Rough figures, taken from calculations and perturbed at random

When Sn diffusing interstitially in ZrO2 (P21/c) (monoclinic, net charge 0) is calculated with approximate r2SCAN, the migration barrier along [1 0 1] is 1.9 eV. When As diffusing interstitially in HfO2 (P21/c) (monoclinic, triply positive) is calculated with approximate r2SCAN, the migration barrier along [1 0 1] is 3.9 eV. We ran approximate r2SCAN on Ge migration by the interstitial mechanism in Si (Fd-3m) (diamond-cubic, charge +2) (remark: In r2SCAN, at the highest saddle, a mostly empty level lies below the host's valence edge, so the defect may not quite hold this charge there) and found that its ΔEm for 3D migration is 1.35 eV. We ran approximate r2SCAN on the N–vacancy pair moving on the O sublattice in GeO2 (P42/mnm) (rutile, singly positive) and found that its ΔEm for 3D migration is 2.31 eV. When B migration by the interstitial mechanism in Al (Fm-3m) (fcc) is calculated with approximate r2SCAN, the ΔEm for 3D migration is 1.83 eV. When Ca diffusing interstitially in ZnSe (F-43m) (zinc-blende, doubly positive) is calculated with approximate r2SCAN, the ΔEm for 3D migration is 1.11 eV. When Pd diffusing interstitially in Si2N2O (Cmc21) (orthorhombic, singly positive, unpaired electrons: 1) is calculated with approximate r2SCAN, the migration barrier along [0 0 1] is 0.11 eV. We ran approximate r2SCAN on P diffusing interstitially in Al2O3 (R-3c) (corundum, net charge +5) (remark: r2SCAN's barrier changed by +0.91 eV from the smaller supercell to the larger, so it may not be converged in the cell's size) and found that its ΔEm for 3D migration is 3.56 eV.